* CdZn3As2P6N16(001) surface (P21): ML-r²SCAN+rVV10 E_vac − E_VBM 5.7 eV
* Au2O7Se2 (Pba2), Pd_{O}: ML-HSE06 hybrid DFT (remark: further charges may be stable) transition level ε(0/-) measured from the VBM 2.2 eV
* TaN(100) contact to SnSe2 monolayer: ML-r²SCAN+rVV10 unrelaxed work of adhesion 3.6 J/m^2
* Fe4MnRaO8 (F-43m): ML-r²SCAN+U estimated VBM–CBM gap 1.6 eV
* amorphous Mg0.8Ga0.2O1.1 on GaN: ML-r²SCAN with hybrid band edges (remark: a learned potential made the glass; this method failed a lab check) conduction band offset (Mg0.8Ga0.2O1.1 relative to GaN) 0.7 eV
* melt-quenched amorphous Si0.55Al0.33Ta0.12O1.895: ML-HSE06 hybrid DFT (remark: a learned potential made the glass) estimated band gap including tail states 5.2 eV
* AlMgSiN3 (Cc): ML-r2SCAN meta-GGA (remark: without LO-TO splitting) top zone-centre optical mode 921 cm^-1
* CsLiZn2Sb2 (C2/m), at 300 K: ML-r²SCAN+rVV10 phonon thermal conductivity of the isotopically pure crystal 1.5 W m-1 K-1
* melt-quenched amorphous SiAlOxNy (Si:Al = 95:5, O:N = 65:35): ML-r2SCAN meta-GGA (remark: a learned potential made the glass) estimated band gap including tail states 3.8 eV
* Cu2NiY8 (C2/m): ML-r2SCAN meta-GGA plasma frequency 1.9 eV
* CoMoF5 (I-4): ML-r²SCAN+U (remark: without LO-TO splitting) top zone-centre optical mode 584 cm^-1
* δ-TaNi3(001) contact to tetragonal Cu2CdGeSe4(001): ML-r²SCAN+rVV10 with HSE06 band edges (remark: this method failed a lab check) ΦBn 0.2 eV
* amorphous Sr49Si34Al17 oxide: ML-r2SCAN meta-GGA (remark: a learned potential made the glass) E_form -3.2 eV per atom
* Sr2B2O5(100) surface (P212121), from the bulk band edges: ML-HSE06 hybrid DFT E_vac − E_VBM 6.3 eV
* W33Ge2In13 (I422), V_{W}⁰, W-rich: ML-r2SCAN meta-GGA E_form 0.2 eV
* SrMo2O16P4 (P21/c): ML-r²SCAN+U modulus of elasticity in shear 38 GPa
* RhMnZrMg (P4mm): ML-r2SCAN meta-GGA estimated VBM–CBM gap 0.0 eV
* Hf3Si on amorphous HfSiO4 with 7 O/nm² between them: ML-r2SCAN meta-GGA (remark: a learned potential made the glass; this method failed a lab check) Φm,eff 3.9 eV
* cubic LaAlO3(110) covered by tetragonal AgAlS2(110): ML-r²SCAN+rVV10 with HSE06 band edges valence band offset of AgAlS2 with respect to LaAlO3 2.0 eV
* Li2B2S5 (Cmcm), H_{i}: ML-r²SCAN+rVV10 with HSE06 band edges (remark: further charges may be stable) transition level ε(+/0) measured from the VBM 1.4 eV
* R-3c InF3(10-14) on F-43m GaSb(110): ML-r²SCAN+rVV10 with HSE06 band edges valence band offset of InF3 with respect to GaSb -5.8 eV
* melt-quenched amorphous Al0.52Y0.21Si0.16Sr0.11O1.525: ML-r2SCAN meta-GGA (remark: a learned potential made the glass) estimated band gap including tail states 4.3 eV
* ErV2Al20 (Fd-3m): ML-r2SCAN meta-GGA (remark: 4f levels left out) estimated VBM–CBM gap 0.0 eV
* Co2YGe2(114) surface (P4/nmm): ML-r2SCAN meta-GGA E_vac − EF 4.1 eV
* TiPt2O6 (P42/mnm): ML-r²SCAN, quasi-harmonic to first order average linear CTE at room temperature (r2SCAN) 3 ×10⁻⁶ K⁻¹
* ScKGe2O6 (C2/c): ML-r2SCAN meta-GGA (remark: without LO-TO splitting) top zone-centre optical mode 890 cm^-1
* In(101) contact to BiOCl monolayer: ML-r²SCAN+rVV10 with HSE06 band edges (remark: this method failed a lab check) ΦBn -0.3 eV
* BIn2CrO6 (R3): ML-r²SCAN+U (remark: without LO-TO splitting) top zone-centre optical mode 901 cm^-1
* amorphous Al78Mg22 oxynitride with 5% N: ML-HSE06 hybrid DFT (remark: a learned potential made the glass) estimated band gap including tail states 4.4 eV
* InxGa1−xSb (x = 0.25)/CdSe interface on a (001) GaSb substrate: ML-HSE06 + SOC (remark: this method failed a lab check) conduction band offset of CdSe with respect to In0.25Ga0.75Sb -0.5 eV
* InBr (Cmcm), (010) surface: ML-r2SCAN meta-GGA γ_surf 0.1 J/m^2
* tetragonal BaSrTi2O6(110) [perovskite (100)] with a tetragonal Sn(100) overlayer: ML-r²SCAN+rVV10 (remark: this method failed a lab check) interface separation energy 0.7 J/m^2